Estimates from a network trained on simulations for materials that may not exist (not simulated directly)

* V6AuGe (Pm-3), (211) surface: ML-r2SCAN surface energy per unit area 2.25 J m⁻²
* FrHfTl3I2Br6 (R-3m), (20-25) surface: ML-r2SCAN+rVV10 surface energy per unit area 0.18 J m⁻²
* (10-10)-oriented LiIn2FeB surface (P-62m): ML-r2SCAN surface energy per unit area 0.80 J m⁻²
* (331)-oriented ZnIn2S4 surface (Fd-3m): ML-r2SCAN surface energy per unit area 0.56 J m⁻²
* (210)-oriented Ca2Ag5Al3 surface (C2/c): ML-r2SCAN surface energy per unit area 0.96 J m⁻²
* BaCo2GeO6 (C2/m), (310) surface: ML-r2SCAN+U+rVV10 surface energy per unit area 1.31 J m⁻²
* (210)-oriented BaPt4Si4 surface (I4/m): ML-r2SCAN surface energy per unit area 1.08 J m⁻²
* (100)-oriented Ga2Ni3Te4Pd9 surface (Cmmm): ML-r2SCAN surface energy per unit area 0.44 J m⁻²
* (010)-oriented Tm7Ir2Te2 surface (Imm2): ML-r2SCAN surface energy per unit area 0.69 J m⁻²
* (20-21)-oriented CuNb3 surface (P6_3/mmc): ML-r2SCAN surface energy per unit area 2.30 J m⁻²
* (011)-oriented SrLa3LuSi3O13 surface (P2_1): ML-r2SCAN surface energy per unit area 1.12 J m⁻²
* La8AlVGe6 (Pmm2), (010) surface: ML-r2SCAN surface energy per unit area 0.83 J m⁻²
* (20-1)-oriented Al8Ga16PN23 surface (Pm): ML-r2SCAN surface energy per unit area 1.92 J m⁻²
* (10-11)-oriented Cu3GaAl2 surface (P6/mmm): ML-r2SCAN surface energy per unit area 1.29 J m⁻²
* (101)-oriented Ca2La4Sb3N2 surface (I4/mmm): ML-r2SCAN+rVV10 surface energy per unit area 0.94 J m⁻²
* (110)-oriented Fe2Ge2O7 surface (C2/m): ML-r2SCAN+U surface energy per unit area 0.78 J m⁻²
* (001)-oriented Nb4VMo3 surface (Pmmm): ML-r2SCAN surface energy per unit area 2.54 J m⁻²
* (210)-oriented FeGaB surface (P2/c): ML-r2SCAN surface energy per unit area 1.49 J m⁻²
* MoGeBr6 (R3), (2-1-13) surface: ML-r2SCAN surface energy per unit area 0.08 J m⁻²
* (001)-oriented K2NaYCl6 surface (P2_1/c): ML-r2SCAN+rVV10 surface energy per unit area 0.31 J m⁻²
* (001)-oriented W4N3 surface (Imm2): ML-r2SCAN surface energy per unit area 2.37 J m⁻²
* CrSb15Cl48 (Cm), (021) surface: ML-r2SCAN+rVV10 surface energy per unit area 0.17 J m⁻²
* (21-30)-oriented Sc3SiN2 surface (P6_3/mmc): ML-PBEsol surface energy per unit area 1.67 J m⁻²
* (10-11)-oriented Ga2ZnAsTe2 surface (R3m): ML-r2SCAN+rVV10 surface energy per unit area 0.61 J m⁻²